Estimates, from a fitted model

Columns: ML-estimated fundamental gap [eV]; ML-estimated incompressibility [GPa]; ML-estimated formation enthalpy [eV per atom]
ZnAs1.7Sb0.3: 0.84 57 -0.22
Ni0.97Mg0.03Br2: 2.87 21.4 -0.75
SrLa2Ti2.55Hf0.45O10: 3.51 139 -3.56
K2Si0.95Ge0.05S3 (P-1): 3.41 19.4 -1.33
Lu(GaSe2)3: 2.23 43.7 -1.09
ErO9TbTe2: 3.57 134 -2.34
Mg0.75Zn0.25Te: 2.96 41.1 -0.94
GeSe5Y2: 1.38 55 -1.45
NiRb2S4SeSm2: 1.31 38.3 -1.67
Mg0.93Fe1.962Zn0.06Ga0.048O3 (P6_3mc): 2.27 155 -2.00
ordered RbHgCl0.5Br2.5: 3.06 18.8 -1.22
CsKSiS3: 3.75 16.3 -1.37
KCd0.7Sn1.3O4: 3.25 105 -1.87
MgNRb (Fm-3m): 1.65 45.1 -0.40
As0.35P0.65: 0.24 29.8 -0.04
CeIr4In2Ge4: 0.23 149 -0.59
As6S11Sr2: 2.14 26.7 -0.65
AlAsBa4O (I4mm): 0.58 34.4 -1.34
CuF12Rb4Sb2: 2.51 25.1 -2.59
CdMnO6Y2: 2.15 172 -2.85
Cs0.6K0.4TbMnSe3: 1.85 28.5 -1.59
AgAsMnO4: 2.87 88 -1.46
CoISe: 1.45 27.3 -0.30
As2MgO10Ti2: 3.24 103 -2.42